hexagonal Ru [P63/mmc], dilute Nb impurity
functional: ML-DFT (r2SCAN)
impurity solution energy relative to its pure element: -0.6 eV

Yb3Si5/CdS(000-1) contact
functional: ML-DFT (r2SCAN)
interface energy: -0.9 J/m^2

orthorhombic InB2N3 [Pna21]
functional: ML-r2SCAN+rVV10
incompressibility: 227 GPa

Pd2Ge [P4/nmm], (001) surface
functional: ML-DFT (r2SCAN)
work function: 4.5 eV

tetragonal MnCd2CuS4 [I-42m], neutral point defect V_S, in the sulfur-rich limit
functional: ML-DFT (r2SCAN)
E_form: 2.0 eV

tetragonal RbClF [P4/mmm]
functional: ML-DFT (r2SCAN)
estimated electronic band gap: 3.0 eV

rhombohedral Ca3SrGeSi(0001) [R-3m]
functional: ML-RPBE
adsorption energy of atomic hydrogen at the GGA-RPBE level: 0.1 eV

LaTaO4 [Pca21]
functional: ML-DFT (r2SCAN)
static ε_r: 46

NaTa2NbGe2O12 [Pnma]
functional: ML-r2SCAN+rVV10
incompressibility: 126 GPa

triclinic W15TiC8 [P1]
functional: ML-DFT (r2SCAN)
estimated electronic band gap: 0.0 eV

Zr3Ge2C2 [R-3m]
functional: ML-DFT (r2SCAN)
estimated electronic band gap: 0.0 eV

Au3GaSe3 [Pnnm], (100) surface
functional: ML-DFT (r2SCAN)
surface energy γ: 0.2 J/m^2

monoclinic Na2FrPSe4 [Pc]
functional: ML-r2SCAN+rVV10
electron band mass: 1.0 mₑ

crystalline Tc3ReN4 on amorphous HfO2
functional: ML-DFT (r2SCAN)
remark: a learned potential made the glass
unrelaxed work of separation: 2.2 J/m^2

rhombohedral UNa8Te6 [R-3]
functional: ML-r2SCAN+rVV10
remark: without LO-TO splitting
highest phonon wavenumber at q = 0 (without LO–TO splitting): 198 cm^-1

orthorhombic Si2Ge3P5W10 [Imm2]
functional: ML-DFT (r2SCAN)
modulus of rigidity: 140 GPa

orthorhombic Cu2O(110) [Cmcm], from the bulk band edges
functional: ML-DFT (r2SCAN)
ionization energy: 4.8 eV

Y2Mn2Co15 [R-3m]
functional: ML-DFT (r2SCAN)
modulus of rigidity: 63 GPa

β-Ga2O3/β-Al0.75In0.5Ga0.75O3 heterojunction on a (010) β-Al1.25Ga0.75O3 substrate
functional: an ML model of a dielectric-dependent hybrid with spin–orbit coupling
remark: this method failed a lab check
VBO (β-Ga2O3 − β-Al0.75In0.5Ga0.75O3): -0.1 eV

largely disordered AlCa on amorphous HfO2
functional: ML-DFT (r2SCAN)
remark: a learned potential made the glass
unrelaxed work of separation: 2.8 J/m^2

Ni(111)–TiO2-terminated BaTiO3(001) interface
functional: ML-r2SCAN+rVV10 with HSE06 band edges
Schottky barrier to the conduction band: 0.1 eV

monolayer phosphorene on VS2
functional: ML-r2SCAN+rVV10
unrelaxed work of separation W_sep: 0.3 J/m^2

monoclinic BiEuKTe3(111) [P21/c]
functional: ML-r2SCAN+rVV10
surface energy γ: 0.4 J/m^2

cubic BiYLa6 [Pm-3]
functional: ML-DFT (r2SCAN)
formation enthalpy: -0.3 eV atom⁻¹

tetragonal Ag2SrSi2 [I4/mmm], (Ag_Si + Si_Ag) defect complex, charge: 0
functional: ML-DFT (r2SCAN)
formation energy of a pair of neighbouring anti-site defects: 0.8 eV

amorphous Si23Ga10Se67
functional: ML-r2SCAN+D3
remark: a learned potential made the glass
estimated band gap (tail states excluded): 2.1 eV

Sc5Ga2Sb2 [Cmce]
functional: ML-DFT (r2SCAN)
intraband plasma frequency: 1.3 eV

Cd2NiTeO6 [C2/c]
functional: ML-hybrid DFT (HSE06)
electronic dielectric constant: 4.0

InBi on AlN(000-1)
functional: ML-r2SCAN with HSE06 band edges
remark: this method failed a lab check
Schottky barrier to the conduction band: 3.5 eV

ScTaO4 [P2/c], (010) surface
functional: ML-RPBE
adsorption energy of atomic hydrogen at the GGA-RPBE level: 1.3 eV

Mg3Ge8Bi3Pd8 [P-3m1]
functional: ML-DFT (r2SCAN)
intraband plasma frequency: 4.4 eV

rhombohedral As [R-3m], dilute Ca impurity
functional: ML-r2SCAN+rVV10
impurity solution energy relative to its pure element: -1.1 eV